# Properties predicted by machine learning (not simulated directly)

1. Sc3Ni3Pt in Cmcm: ML-DFT-r2SCAN reflectance at a wavelength of 550 nm 54.5 %
2. MgSc3Ga4 in R-3m, No. 166: ML-DFT-r2SCAN reflectance at a wavelength of 550 nm 58.0 %
3. Ge6CrGa2 in P-62m: ML-DFT-r2SCAN reflectance at a wavelength of 550 nm 60.5 %
4. La2Ni3HfAs4 in P-4m2, No. 115: ML-DFT-r2SCAN reflectance at a wavelength of 550 nm 45.5 %
5. Th3B2N3 in Cmmm, No. 65: ML-DFT-r2SCAN reflectance at a wavelength of 550 nm 32.7 %
6. Sr2Ca2Zn7Ag3Au9 in P-4m2: ML-DFT-r2SCAN reflectance at a wavelength of 550 nm 73.3 %
7. Ca2Cr4Ag3BiIr5Ru4 in Ama2: ML-DFT-r2SCAN reflectance at a wavelength of 550 nm 58.4 %
8. BaSrCuNi in R3m, No. 160: ML-r2SCAN+rVV10 reflectance at a wavelength of 550 nm 49.5 %
9. Th8Sb2O5 in P3: ML-DFT-r2SCAN reflectance at a wavelength of 550 nm 46.2 %
10. Mn2Sc in Cmcm, No. 63: ML-DFT-r2SCAN reflectance at a wavelength of 550 nm 48.8 %
11. LaCuB8As6P3 in Pna21, No. 33: ML-DFT-r2SCAN reflectance at a wavelength of 550 nm 37.9 %
12. Ni2TaGe in P63/mmc, No. 194: ML-DFT-r2SCAN reflectance at a wavelength of 550 nm 50.6 %
13. WNi2Pt6 in C2/m: ML-DFT-r2SCAN reflectance at a wavelength of 550 nm 68.7 %
14. PaSiTe in I4/mmm, No. 139: ML-DFT-r2SCAN reflectance at a wavelength of 550 nm 44.4 %
15. CaScGe in P4/nmm: ML-DFT-r2SCAN reflectance at a wavelength of 550 nm 45.7 %
16. Hf4GeC3 in P63/mmc, No. 194: ML-DFT-r2SCAN reflectance at a wavelength of 550 nm 50.5 %
17. Lu12C2Se5N5 in P4/mmm, No. 123: ML-DFT-r2SCAN reflectance at a wavelength of 550 nm 23.1 %
18. GdPdSb2 in P4/nmm, No. 129: ML-DFT-r2SCAN reflectance at a wavelength of 550 nm 46.3 %
19. Ba3Ag4Si2 in C2/m, No. 12: ML-DFT-r2SCAN reflectance at a wavelength of 550 nm 52.5 %
20. Ca10Sn3Bi2N20 in I4/mmm, No. 139: ML-r2SCAN+rVV10 reflectance at a wavelength of 550 nm 23.6 %
21. Ba3Tm3ScTe8 in R-3m: ML-r2SCAN+rVV10 reflectance at a wavelength of 550 nm 23.9 %
22. La6Fe2Sn in Immm, No. 71: ML-DFT-r2SCAN reflectance at a wavelength of 550 nm 56.4 %
23. Co2VS4 in Fd-3m, No. 227: ML-DFT-r2SCAN reflectance at a wavelength of 550 nm 44.2 %
24. Ti5VAu2 in P42/nmc, No. 137: ML-DFT-r2SCAN reflectance at a wavelength of 550 nm 59.3 %